Machine-learning estimates, not calculations

{"compound": "film of SrCN2(01-12) (R-3m) on CaNb2O6(100) (Pbcn)", "method": "ML-estimated r²SCAN+rVV10", "work of separation [J/m²]": 0.9}
{"compound": "film of Re(10-10) (P6_3/mmc) on Hf2Ge(112) (I4/mcm)", "method": "ML-estimated r²SCAN+rVV10", "work of separation [J/m²]": 4.6}
{"compound": "film of CoSn2(110) (I4/mcm) on CuInTe2(110) (I-42d)", "method": "ML-estimated r²SCAN+rVV10", "remark": "this method failed a lab check: work of separation", "work of separation [J/m²]": 0.8}
{"compound": "film of PrH2(111) (Fm-3m) on BiVO4(110) (C2/c)", "method": "ML-estimated r²SCAN+rVV10", "remark": "this method failed a lab check: work of separation", "work of separation [J/m²]": 1.7}
{"compound": "Im-3m Ta(100) on Cmcm ScGe2(010)", "method": "ML-estimated r²SCAN+rVV10", "work of separation [J/m²]": 4.1}
{"compound": "Fm-3m Co(110) on Cmc21 Ge2ON2(010)", "method": "ML-estimated r²SCAN+rVV10", "remark": "this method failed a lab check: work of separation", "work of separation [J/m²]": 2.5}
{"compound": "film of ThN(111) (Fm-3m) on TiSi2(010) (Cmcm)", "method": "ML-estimated r²SCAN+rVV10", "work of separation [J/m²]": 3.3}
{"compound": "film of K2PtCl6(111) (Fm-3m) on PbI2(0001) (P6_3mc) [4H polytype]", "method": "ML-estimated r²SCAN+rVV10", "work of separation [J/m²]": 0.2}
{"compound": "film of Ti6O(10-10) (P-31c) on Os(10-11) (P6_3/mmc)", "method": "ML-estimated r²SCAN+rVV10", "work of separation [J/m²]": 5.7}
{"compound": "film of Hf(0001) (P6_3/mmc) on BaTe(100) (Fm-3m)", "method": "ML-estimated r²SCAN+rVV10", "remark": "this method failed a lab check: work of separation", "work of separation [J/m²]": 1.1}
{"compound": "film of Ba3As14(010) (P2_1/c) on CdS(110) (F-43m)", "method": "ML-estimated r²SCAN+rVV10", "work of separation [J/m²]": 0.4}
{"compound": "film of ZrH2(101) (I4/mmm) on PtSe2(0001) (P-3m1)", "method": "ML-estimated r²SCAN+rVV10", "work of separation [J/m²]": 0.9}